Learned estimates of DFT results for known or invented materials (not first-principles results):

The (100) face of Zr-Al-Zn-Cu compound Zr9Al3Zn4Cu5 (P-1, No. 2) was studied in ML-RPBE, where its ΔE_C (RPBE) equals 1.1 eV.